crystal & method & grain-boundary segregation free energy ΔG_seg [eV] \\
\hline
La solute in Rh at 600 K & ML-r2SCAN & -1.8 \\
Mn in Ag at 750 K & ML-r2SCAN & 0.0 \\
Nb in Pt at 700 K & ML-r2SCAN & -0.1 \\
Tl solute in Cu at 700 K & ML-r2SCAN & -0.7 \\
Pt solute in Al at 800 K & ML-r2SCAN & -0.6 \\
Mn solute in W at 800 K & ML-r2SCAN & -0.6 \\
Y solute in Al at 800 K & ML-r2SCAN & -0.9 \\
Se in Cu at 500 K & ML-r2SCAN & -0.8 \\
Hf solute in Ru at 850 K & ML-r2SCAN & -0.5 \\
Mg solute in W at 600 K & ML-r2SCAN & -0.8 \\
Se solute in Al at 500 K & ML-r2SCAN & -0.9 \\
P in Ru at 850 K & ML-r2SCAN & -1.4 \\
Zn solute in Al at 450 K & ML-r2SCAN & -0.2 \\
Pt solute in Au at 900 K & ML-r2SCAN & -0.1 \\
In solute in Ti at 600 K & ML-r2SCAN & -0.2 \\
La solute in Ta at 600 K & ML-r2SCAN & -1.3 \\
Br solute in Rh at 800 K & ML-r2SCAN & -1.4 \\
Ta in Al at 700 K & ML-r2SCAN & -0.3 \\
Bi solute in Ag at 650 K & ML-r2SCAN & -0.3 \\
O solute in W at 650 K & ML-r2SCAN & -3.2 \\
As solute in Al at 750 K & ML-r2SCAN & -0.5 \\
H solute in Ta at 800 K & ML-r2SCAN & -0.6 \\
H solute in Co at 450 K & ML-r2SCAN & -0.2 \\
Cd solute in Ti at 750 K & ML-r2SCAN & -0.3 \\
P in Ni at 750 K & ML-r2SCAN & -1.0 \\
Li solute in Au at 650 K & ML-r2SCAN & -0.1 \\
S solute in W at 900 K & ML-r2SCAN & -2.9 \\
Ga solute in Ag at 850 K & ML-r2SCAN & -0.2 \\
Rh solute in Co at 600 K & ML-r2SCAN & -0.2 \\
Y solute in Au at 850 K & ML-r2SCAN & -0.4 \\
Ni solute in Au at 750 K & ML-r2SCAN & -0.2 \\
Sr solute in Pt at 700 K & ML-r2SCAN & -1.5 \\